MnFeSi6SnB8 (P3m1) / ML-r2SCAN meta-GGA / mean linear thermal expansion at 300 K 6.2 ppm/K
P4/mmm CuAu(110) on P42/mnm FeGa3(001) / ML-r2SCAN+rVV10 with HSE06 band edges (remark: this method failed a lab check) / electron barrier 0.49 eV
Ti2Ni2InBi (I-42d) / ML-r2SCAN meta-GGA / shear modulus 65 GPa
amorphous SiO2/HfO2 gate stack with 75% Sc–25% Ge oxide dipole layer / ML-r2SCAN meta-GGA (remark: a learned potential made the glass; this method failed a lab check; the HfO2 is largely crystalline) / threshold shift -0.119 V
BaLaAlTaO5N(1 0 0) surface (Imm2) / ML-r2SCAN meta-GGA / ionization potential 4.96 eV
Si1−xGex (x = 0.25)/Ge1−xSnx (x = 0.125), strained to Ge (110) / ML-HSE06 + SOC (remark: this method failed a lab check) / hole barrier from the first layer into the second -0.72 eV
TiNi9As2(1 0 1) surface (P4/mmm) / ML-DFT (PBEsol) / work function 4.63 eV
amorphous Cu85Zr15 oxide / ML-r2SCAN meta-GGA (remark: a learned potential made the glass) / static dielectric constant 15.7